Machine-learning estimates, not calculations

## orthorhombic hafnium oxide [Pca21], pair made of tin replacing hafnium and a nitrogen interstitial defect
ML-estimated HSE06 hybrid DFT results
remark: shallow levels aren't counted
(2+/+) CTL below the CBM: 4.12 eV